ML estimates for known or invented materials.

We ran ML-r2SCAN on Ca3Zn11InGa6 (I-42m) and found that its reflectance at the local minimum of the reflection spectrum is 61.3 %.

We ran ML-r²SCAN+rVV10 on HfRhBiSb (P-6m2) and found that its reflectance at the local minimum of the reflection spectrum is 45.1 %.

When In8GaPb2 (C2/m) is calculated with ML-r2SCAN, the reflectance at the local minimum of the reflection spectrum is 79.5 %.

We ran ML-r2SCAN on Ir3PtGe4 (Pm) and found that its reflectance at the local minimum of the reflection spectrum is 43.1 %.

When Gd2PSe (R-3m) is calculated with ML-r2SCAN, the reflectance at the local minimum of the reflection spectrum is 12.0 %.

We ran ML-r2SCAN on Ca2La6Y3HfC18 (R3c) and found that its reflectance at the local minimum of the reflection spectrum is 17.0 %.

When SnCu2Au3S3 (P-62m) is calculated with ML-r2SCAN, the reflectance at the local minimum of the reflection spectrum is 30.8 %.

We ran ML-r2SCAN on SrPdGa (Pnma) and found that its reflectance at the local minimum of the reflection spectrum is 46.2 %.

When Hf3Au2Cr (P2/m) is calculated with ML-r2SCAN, the reflectance at the local minimum of the reflection spectrum is 46.4 %.

We ran ML-r2SCAN on Sr3YAl8 (R3m) and found that its reflectance at the local minimum of the reflection spectrum is 53.1 %.

When Sc4ZnRhIr2 (R-3m) is calculated with ML-r2SCAN, the reflectance at the local minimum of the reflection spectrum is 31.1 %.

When NaCu4In2 (R-3m) is calculated with ML-r2SCAN, the reflectance at the local minimum of the reflection spectrum is 44.5 %.

When Cu5Te4 (I4/m) is calculated with ML-r2SCAN, the reflectance at the local minimum of the reflection spectrum is 21.8 %.

When Hf2MgSc3SiPd2 (P4/mmm) is calculated with ML-r2SCAN, the reflectance at the local minimum of the reflection spectrum is 42.9 %.

When HfAuZn3 (P21/m) is calculated with ML-r2SCAN, the reflectance at the local minimum of the reflection spectrum is 49.5 %.

When Cu2H3 (Imm2) is calculated with ML-r²SCAN+U, the reflectance at the local minimum of the reflection spectrum is 18.1 %.

When Sc3Rh4Ga (R-3m) is calculated with ML-r2SCAN, the reflectance at the local minimum of the reflection spectrum is 32.6 %.

When YPd2 (Fd-3m) is calculated with ML-r2SCAN, the reflectance at the local minimum of the reflection spectrum is 55.5 %.

We ran ML-r2SCAN on Mg42AlNi8As14Rh2 (R-3m) and found that its reflectance at the local minimum of the reflection spectrum is 41.0 %.

We ran ML-r2SCAN on BaZnRu3 (I4mm) and found that its reflectance at the local minimum of the reflection spectrum is 54.7 %.

When Ag2Fe7Mg2 (I41/amd) is calculated with ML-r2SCAN, the reflectance at the local minimum of the reflection spectrum is 51.3 %.

We ran ML-r2SCAN on Y8Sb3AsTe4 (R-3m) and found that its reflectance at the local minimum of the reflection spectrum is 20.6 %.

We ran ML-r2SCAN on Ca3MgZn4 (P4/mmm) and found that its reflectance at the local minimum of the reflection spectrum is 58.7 %.

When Ba2IrSn (Cmcm) is calculated with ML-r2SCAN, the reflectance at the local minimum of the reflection spectrum is 38.3 %.

We ran ML-r2SCAN on Pd2GeTe (Pmmn) and found that its reflectance at the local minimum of the reflection spectrum is 50.9 %.

When La3AuIn3Ge2 (P-62m) is calculated with ML-r2SCAN, the reflectance at the local minimum of the reflection spectrum is 53.0 %.

We ran ML-r2SCAN on Y5Zn8CuIr2 (P4/mmm) and found that its reflectance at the local minimum of the reflection spectrum is 50.1 %.

When Sc5S2NO2 (Cmm2) is calculated with ML-r2SCAN, the reflectance at the local minimum of the reflection spectrum is 19.6 %.

We ran ML-r²SCAN+rVV10 on Ga6Co5Bi2Te6 (Cc) and found that its reflectance at the local minimum of the reflection spectrum is 46.2 %.

When CaNi2In5 (Immm) is calculated with ML-r2SCAN, the reflectance at the local minimum of the reflection spectrum is 52.5 %.

We ran ML-r2SCAN on NbPt2Ni (P4/mmm) and found that its reflectance at the local minimum of the reflection spectrum is 56.4 %.

When Ti5TaCu6 (C2/m) is calculated with ML-r2SCAN, the reflectance at the local minimum of the reflection spectrum is 45.4 %.